Al3GaC3 in Pnma by ML-HSE06 -> predicted electronic band gap 2.11 eV
Ga2Ru2YB in P4/mmm by ML-r²SCAN -> predicted electronic band gap 0.00 eV
K0.5Na0.5SbO3/BaTiO3 interface on a (001) La0.5Y0.5ScO3 substrate by an ML model of a dielectric-dependent hybrid + SOC (remark: this method failed a lab check) -> valence band offset Ev(K0.5Na0.5SbO3) − Ev(BaTiO3) -0.74 eV
In2Ta5N4 in R-3m by ML-r²SCAN -> formation enthalpy -0.87 eV per atom